At the ML-r2SCAN+U level, MnO6Y3 (Cmc2_1, no. 36) shows an average electron effective mass of 13.2 mₑ.

According to ML-r²SCAN, Cl3H6La2LuO6 (P1, no. 1) has an average electron effective mass of 8.3 mₑ.

According to ML-r2SCAN+U, AgF8Ge2Rb (R-3, no. 148) has an average electron effective mass of 0.69 mₑ.

At the ML-r2SCAN+rVV10 level, C10H9BrN2O3 (P-1, no. 2) shows an average electron effective mass of 7.2 mₑ.

According to ML-r²SCAN, BaO8PtSe2 (C2/m, no. 12) has an average electron effective mass of 1.41 mₑ.

At the ML-r²SCAN level, LaY3O6 (Ia-3) shows an average electron effective mass of 0.62 mₑ.

At the ML-r2SCAN+rVV10 level, C8H15FN6O4S (P-1) shows an average electron effective mass of 8.2 mₑ.

At the ML-r2SCAN+rVV10 level, ordered K3Rb1.5Li0.5AgBr6 (P-1, no. 2) shows an average electron effective mass of 0.44 mₑ.